Output of a DFT surrogate for known or invented materials (not simulated directly)

With ML-r2SCAN+rVV10, we obtain for Rh(001) on W2C(101) (ζ-Fe2N structure) (remark: this method failed a lab check) a work of separation W_sep of 4.9 J/m2.

Calculations on Ir(111) on Zr-ended ZrB2(0001) (aluminium diboride structure) with ML-r2SCAN+rVV10 (remark: this method failed a lab check) yield a work of separation W_sep of 6.1 J/m2.